formula; space group; theory; remark; highest phonon wavenumber at q = 0 (without LO–TO splitting) [cm-1]
CuTa3O8; P-3; ML-r2SCAN; without LO-TO splitting; 889
Ca3NbAs3O; Pnma; ML-PBEsol; without LO-TO splitting; 654